These calculated values have been blurred a little, so none is exact

bulk hexagonal BN, O substituting for N and a single Al atom replacing B on neighbouring sites | approximate HSE06 | energy gain upon Al_B(0) + O_N(+1) → Al_B–O_N(+1) 1.47 eV
wurtzite ZnO, Al_Zn-In_Zn pair | approximate HSE06 | binding energy for E_F pinned at the valence band's top -0.59 eV
hexagonal La2O3 in P-3m1, substitutional Al on the La site immediately neighbouring Hf at a site normally held by La | approximate HSE06 | complex binding energy with E_F at mid-gap 0.06 eV
zinc-blende GaAs in F-43m, Si_Ga-Si_Ga complex | approximate HSE06 | charge-neutral pair binding energy -0.47 eV
monoclinic HfO2 in P21/c, single Si atom replacing Hf next to the Mg-on-Hf substitution | approximate HSE06 (remark: the host may rearrange around Mg_Hf–Si_Hf(0)) | pair binding energy at total charge 0 0.79 eV
bromellite (BeO), F_O-F_O pair | approximate HSE06 | stabilization energy of the pair in F_O(-1) + F_O(+1) → F_O–F_O(0) 1.58 eV
beta-Si3N4 in P63/m, C on Si's site next to C on Si's site | approximate HSE06 | neutral-state association energy -0.33 eV
4H-SiC, Ga-on-Si substitution immediately neighbouring an interstitial H atom | approximate HSE06 | E(0/-2) − E_VBM 3.1 eV